Learned estimates of DFT results for materials that may not exist (not calculations):

Within ML-r²SCAN with HSE06 band edges, pentavanadium trisilicide on a gallium arsenide (110) substrate (remark: this method failed a lab check) is found to have an electron barrier of 0.50 eV.

Within ML-r²SCAN with HSE06 band edges, Nb2Se3 on a zinc oxide (10-10) substrate (remark: this method failed a lab check) is found to have an electron barrier of 0.12 eV.

VB on BeTe(110) was studied in ML-r²SCAN with HSE06 band edges (remark: this method failed a lab check), where its electron barrier equals 1.51 eV.

Within ML-r²SCAN with HSE06 band edges, TiZn2 on an AlGaN2(10-10) substrate (remark: this method failed a lab check) is found to have an electron barrier of 1.40 eV.

Within ML-r²SCAN with HSE06 band edges, ScAl3 on diamond(001) (remark: this method failed a lab check) is found to have an electron barrier of 4.06 eV.

ZrZn on a zinc oxide (0001) substrate was studied in ML-r²SCAN with HSE06 band edges (remark: this method failed a lab check), where its electron barrier equals -0.69 eV.

ScPt3 on O-terminated diamond(111) was studied in ML-r²SCAN with HSE06 band edges (remark: this method failed a lab check), where its electron barrier equals 4.13 eV.

Hf5Sn3 on an In2AsP(001) substrate was studied in ML-r²SCAN with HSE06 band edges (remark: this method failed a lab check), where its electron barrier equals -0.03 eV.

calcium on a 4H-SiC(000-1) substrate was studied in ML-r²SCAN with HSE06 band edges (remark: this method failed a lab check), where its electron barrier equals 2.58 eV.

ErAu2 on F-terminated diamond(111) was studied in ML-r²SCAN with HSE06 band edges (remark: this method failed a lab check; 4f levels left out), where its electron barrier equals 0.37 eV.

thallium on an α-Ga2O3(11-20) substrate was studied in ML-r²SCAN with HSE06 band edges (remark: this method failed a lab check), where its electron barrier equals 0.67 eV.

Within ML-r²SCAN with HSE06 band edges, Ca5Ag3 on Si(001), with segregated W (remark: this method failed a lab check) is found to have an electron barrier of 0.35 eV.

ScIr2 on an InGaP2(001) substrate was studied in ML-r²SCAN with HSE06 band edges (remark: this method failed a lab check), where its electron barrier equals 0.57 eV.

Within ML-r²SCAN with HSE06 band edges, Mo3Os on ZnO(10-10) (remark: this method failed a lab check) is found to have an electron barrier of -0.04 eV.

ditungsten boride on a beryllium telluride (110) substrate was studied in ML-r²SCAN with HSE06 band edges (remark: this method failed a lab check), where its electron barrier equals 1.50 eV.

Within ML-r²SCAN with HSE06 band edges, NbRh3 on a germanium(110) substrate (remark: this method failed a lab check) is found to have an electron barrier of 0.58 eV.

Within ML-r²SCAN with HSE06 band edges, rhenium trioxide on a silicon(111) substrate (remark: this method failed a lab check) is found to have an electron barrier of 0.55 eV.

Within ML-r²SCAN with HSE06 band edges, zirconium diboride on a zinc telluride (110) substrate (remark: this method failed a lab check) is found to have an electron barrier of 0.90 eV.

PtIn2 on O-terminated diamond(001) was studied in ML-r²SCAN with HSE06 band edges (remark: this method failed a lab check), where its electron barrier equals 3.28 eV.

TiIr on a F-terminated diamond(100) substrate was studied in ML-r²SCAN with HSE06 band edges (remark: this method failed a lab check), where its electron barrier equals 0.70 eV.

AuPb2 on SiGe(110) was studied in ML-r²SCAN with HSE06 band edges (remark: this method failed a lab check), where its electron barrier equals 0.84 eV.

NbIr on c-BN(001) was studied in ML-r²SCAN with HSE06 band edges (remark: this method failed a lab check), where its electron barrier equals 3.43 eV.

YNi on a gallium nitride (0001) substrate was studied in ML-r²SCAN with HSE06 band edges (remark: this method failed a lab check), where its electron barrier equals 0.75 eV.

potassium on a 6H-SiC(0001) substrate was studied in ML-r²SCAN with HSE06 band edges (remark: this method failed a lab check), where its electron barrier equals 0.68 eV.

ZrOs on ZnO(000-1) was studied in ML-r²SCAN with HSE06 band edges (remark: this method failed a lab check), where its electron barrier equals 0.24 eV.

HfMo2 on an indium phosphide (100) substrate was studied in ML-r²SCAN with HSE06 band edges (remark: this method failed a lab check), where its electron barrier equals 0.31 eV.

RhPb2 on Si(110) was studied in ML-r²SCAN with HSE06 band edges (remark: this method failed a lab check), where its electron barrier equals 0.62 eV.

Within ML-r²SCAN with HSE06 band edges, NbNi3 on a diamond(100) substrate (remark: this method failed a lab check) is found to have an electron barrier of 4.32 eV.

BeAu on an α-Ga2O3(0001) substrate was studied in ML-r²SCAN with HSE06 band edges (remark: this method failed a lab check), where its electron barrier equals 0.18 eV.

Within ML-r²SCAN with HSE06 band edges, Sc5Sn3 on β-Ga2O3(100) (remark: this method failed a lab check) is found to have an electron barrier of 0.05 eV.

Within ML-r²SCAN with HSE06 band edges, HfRu on a SiGe(100) substrate (remark: this method failed a lab check) is found to have an electron barrier of 0.55 eV.

Within ML-r²SCAN with HSE06 band edges, ZrRu on AlGaN2(0001) (remark: this method failed a lab check) is found to have an electron barrier of 1.23 eV.